Machine-learning estimates for real and hypothetical materials (not calculations):

Task: estimate the ML-r2SCAN meta-GGA result for 88.7Y$_2$O$_3$·11.3PbO glass (remark: a learned potential made the glass).
Answer: total dielectric constant (electronic + ionic) 18.9

Q: What does ML-r2SCAN meta-GGA give for Lu$_2$Ag$_2$Sn (space group P4/mbm)?
A: The predicted energy gap is 0.00 eV.

Task: estimate the ML-r2SCAN meta-GGA result for a (001)-oriented surface of Sc$_3$MoN$_5$ (space group I4/mcm) (from the bulk band edges).
Answer: ionization potential (IP) 4.22 eV

Task: estimate the ML-r2SCAN meta-GGA result for a dilute Pb solute in Cu (space group Fm-3m).
Answer: solution energy relative to the elemental solute 1.61 eV

Q: What does ML-r2SCAN meta-GGA give for RhSi$_{15}$C$_{16}$ (space group Cm)?
A: The bulk modulus B$_0$ is 224 GPa.

Task: estimate the ML-r2SCAN meta-GGA result for an isolated Ba solute atom in Pt.
Answer: solution energy relative to the elemental solute 1.43 eV

Q: What does ML-r2SCAN meta-GGA give for LiTlHgCl6 (space group Cm)?
A: The hole effective mass is 2.51 mₑ.

Task: estimate the ML-r2SCAN meta-GGA result for Y8GeAs3S4 (space group R-3m).
Answer: shear modulus μ 58 GPa

Q: What does ML-r²SCAN with hybrid band edges give for Hf$_2$N$_2$O$_7$ on a 4H-SiC substrate (remark: a learned potential made the glass; this method failed a lab check)?
A: The electron injection barrier is 0.54 eV.

Q: What does ML-DFT (PBEsol) give for Sn$_3$Rh$_4$ (space group Immm)?
A: The ΔE$_f$ is -0.34 eV per atom.

Task: estimate the ML-r2SCAN meta-GGA result for an isolated Ru solute atom in Pd.
Answer: solution energy relative to the elemental solute 0.49 eV

Q: What does ML-r²SCAN+rVV10 give for Ge$_{10}$Sb$_{22}$Te$_{36}$Se$_{32}$ glass (remark: a learned potential made the glass)?
A: The mass density ρ$_m$ is 5.28 g/cm3.

Task: estimate the ML-r²SCAN on a learned potential's paths result for vacancy-mediated Al self-diffusion in MgAl$_3$ (space group P6$_3$/mmc) (path: the easiest).
Answer: migration energy 0.65 eV

Task: estimate the ML-HSE06 + SOC result for the Al$_{0.4375}$In$_{0.5625}$As/In$_{0.375}$Al$_{0.4375}$Ga$_{0.1875}$As interface (substrate: InP(110)) (remark: this method failed a lab check).
Answer: VBO (In$_{0.5625}$Al$_{0.4375}$As relative to In$_{0.375}$Al$_{0.4375}$Ga$_{0.1875}$As) -0.02 eV

Task: estimate the ML-r²SCAN with hybrid band edges result for amorphous Ho0.7Mg0.3O1.35 on monolayer WSe2 (remark: a learned potential made the glass; this method failed a lab check; 4f levels left out).
Answer: electron injection barrier 2.56 eV

Q: What does ML-r²SCAN with HSE06 band edges give for a Sr vacancy in SrCu$_2$Se$_3$O$_{11}$ (space group Pmn2$_1$) (Δμ at the growth limit of lowest defect ΔH$_f$) (remark: further charges may be stable)?
A: The defect formation enthalpy with the Fermi energy at midgap is 2.81 eV.